Estimates, from a fitted model

Columns: ML-estimated hardness [GPa]; ML-estimated volume per atom [Å³]; ML-estimated thermal conductivity κ [W/(m K)]; ML-estimated polycrystalline Young's modulus [GPa]
ordered TiSi0.5Sn0.5: 7.1 17.47 16 164
Tb4PtAg: 2.64 25.9 2.9 61
FeCoSiPt: 4.83 12.55 19 188
Cr0.47AgHgAs0.53S3: 1.37 21.3 0.36 46.6
Nb4HfC5: 22.7 11.28 36 480
YCoB4: 20.6 9.64 22 383
Ho17As31: 5.01 21.3 6.7 117
NdSc2Si2: 5.9 21.4 7.8 142
Sr2BiC: 1.76 30.6 2.0 46.7
TiB4: 35.8 8.19 55 478
Hg4Ta3: 2.52 19.30 15 147
Sc2CS: 9.8 15.30 22 221
Zr0.33Ti0.67: 2.60 19.56 16 95
cubic GdCo3 [Pm-3m]: 4.27 14.95 14 115
LiB6: 27.8 8.01 48 312
Nb0.94Zr0.06N0.98: 20.6 10.68 29 407
ZrBr1.2B10.8: 23.2 9.74 25 295
Cd4SiN4: 6.5 13.83 5.6 136
HfNbTaTiCoC5: 19.0 10.79 15 399
Cr5B6 [Cmmm]: 21.1 8.31 34 485
CaSmAgSe3: 1.75 24.8 1.0 67
Al0.99In0.01N: 17.5 10.48 74 317
MoNi2Te: 3.51 15.36 9 88
SrLiLuS3: 2.81 21.7 2.3 85